Estimates for ideal, clean interfaces

Task: estimate the ML-predicted r2SCAN+rVV10 result for P-3m1 SrZn2P2(0001) on P213 OsSi(100).
Answer: separation work 2.3 J/m2